1. triclinic Tb₂Mn(SeO₄)₂(SiO₃)₂ in P1̄, at T = 300 K: ML-r²SCAN+U median free path (heat carriers) 21 nm
2. Nb5Ir3Pt2Rh10 in R3m: ML-DFT (r2SCAN) interband ε2 (1.25 eV) 46
3. Rb9BaAc3Ag3F36 in C2221: ML-hybrid DFT (HSE06) estimated least direct gap 1.5 eV
4. tetragonal SrCuBS₄ in I4̄, at T = 300 K: ML-DFT (r2SCAN) heat capacity weighted anharmonic linewidth percent of frequency 4.0
5. hexagonal Mg₆PdSn₂ in P6̄2m: ML-DFT (r2SCAN) elastic constant (C13) 38 GPa
6. trigonal Ag₆Zn₅ in P31m: ML-DFT (r2SCAN) longitudinal sound speed 3.8 km/s
7. orthorhombic AgCrSiSe₄ in Imma: ML-DFT (r2SCAN) log moment slope with log volume 0.5
8. rhombohedral RbBiS₂ in R3̄m: ML-r²SCAN+rVV10 and r²SCAN hole polaron mass 4 m_e
9. orthorhombic Ba₃TbIrAu₃ in Cmcm: ML-DFT (r2SCAN) reflectance (dip in reflectance) 37 %
10. monoclinic lanthanum fluoride molybdate in P2₁/c, at T = 300 K: ML-DFT (r2SCAN) lattice thermal conductivity (c) 1.5 W/(m K)
11. triclinic Si₁₂H₃₂O₂₂Tl₂ in P1̄: ML-r²SCAN+rVV10 elastic constant (C11) 29 GPa
12. monoclinic Fr₇CsMg₁₆In₈Te₃₂ in P2₁/c: ML-GW (G0W0@r²SCAN) estimated least direct gap 2.9 eV
13. K2RaPuF8 in I-4m2: ML-DFT (r2SCAN) cohesive energy 4.8 eV/atom
14. triclinic Ba(HMoO₃)₂ in P1̄: ML-hybrid DFT (HSE06) estimated band gap with spin-orbit coupling 4.6 eV
15. Ni9IrZn2 in P4/mmm: ML-DFT (r2SCAN) plasmonic quality −ε1/ε2 at 633 nm 0.6
16. Sr6N3H2I in P-3m1: ML-r²SCAN + spin-orbit coupling r2SCAN gap with the coupling 2.2 eV
17. tetragonal Hf₄CuAu in P4/mmm: ML-DFT (r2SCAN) lowest plasmon 15 eV
18. MnNi6Al in P4/mmm: ML-DFT (r2SCAN) interband ε2 (5 eV) 6.1
19. C12H26F2CaN6O8 in P-1: ML-r²SCAN + spin-orbit coupling valence spin splitting 0.0 meV
20. TaNi2IrRu3 in Cm: ML-DFT (r2SCAN) elastic constant (C44) 157 GPa
21. trigonal In₃OH₇ in P3m1: ML-r²SCAN+rVV10 hole mass (in the ab plane) 1.4 m_e
22. monoclinic La₃Ir₂Al₃ in C2/m: ML-DFT (r2SCAN) permittivity at 633 nm (ε2) 19
23. Cu2C5NH4TeCl in R3m: ML-DFT (r2SCAN) hydrostatic bulk modulus 25 GPa
24. tetragonal Fe₂Ge₃Ga in P4/mmm: ML-DFT (r2SCAN) interband ε2 (1.25 eV) 31